Rough figures, taken from calculations and perturbed at random.

Property: transition level below conduction band (+2/+1); system: Ge on Si's site next to interstitial O in α-quartz SiO2 (P3221); approximate HSE value: 6.88 eV.
[approximate HSE] The binding energy (positive if they attract) (Fermi level at mid-gap) for the (F_O + V_N) complex in sinoite (Si2N2O) (remark: F_O–v_N(0) can rearrange into a lower defect; F_O–v_N can rearrange into a lower defect; v_N(0) can rearrange into a lower defect; v_N can rearrange into a lower defect) is about 1.47 eV.
With approximate r²SCAN, the free energy of segregation to grain boundaries for a solid solution of silicon in titanium at a temperature of 400 K is about 0.0 eV.
At the approximate r²SCAN level, the solute-vacancy binding energy (positive if they attract) for migration of the Ti_Ta–V_Ta pair in cubic Ta (Im-3m, bcc) is 0.17 eV.
Q: What is the approximate HSE binding energy (positive if they attract) (between neutral defects) for the (C_O + F_i) complex in quartz (SiO2) (P3_221) (remark: C_O–F_i can rearrange into a lower defect; F_i can rearrange into a lower defect)? A: about 4.73 eV.
The segregation energy from the bulk that approximate r2SCAN (VASP, relaxed) assigns to the As-on-Si defect in atomic layer 2 (site 3, next to 4 Si atoms) of the Si/amorphous Ti0.33Si0.67 junction, sample 1 is about -0.54 eV.
The segregation energy per defect for the Ru (20-21) GB with P_i (site 1) + O_Ru (loose site), according to approximate r²SCAN, is about -1.50 eV.
With exchange and correlation described by approximate r²SCAN, the free energy of segregation to grain boundaries for a solid solution of silicon in titanium at a temperature of 400 K is about -0.20 eV.
For reference, the approximate HSE transition level below conduction band (+3/+1) for the (C_O + H_i) complex in bixbyite In2O3 (Ia-3) (remark: the host may rearrange around C_O–H_i(+3)) is 0.3 eV.
Property: segregation energy (from the interior of AlAs); system: N incorporated on the As sublattice at the AlAs-on-GaAs(001) interface (0.78×10¹⁴ per cm²); approximate r²SCAN value: about 0.0 eV.
With approximate r²SCAN, the segregation energy per defect for a Σ13(510) Cu grain boundary with C at interstitial site 1 and C substituted at the loose site is about -1.11 eV.
